6H SiC (10-10) contacted by TiAl3 (001) (I4/mmm) / ML-r2SCAN+rVV10 with HSE06 band edges (remark: this method failed a lab check) / electron barrier 1.42 eV
CoZn3Pt4 (114) [I4/mmm, No. 139] / ML-DFT (r2SCAN) / surface energy 1.59 J/m²
MgSe [F-43m], (100) surface / an ML model of the study of adsorption in HSE06+D4 (starting from r2SCAN+rVV10's structures) / adsorption energy of C by HSE06+D4 4.80 eV
I4/mcm Mo5Ge3(110) on Fm-3m NaCl(100) / ML-r2SCAN+rVV10 with HSE06 band edges (remark: this method failed a lab check) / electron barrier 2.27 eV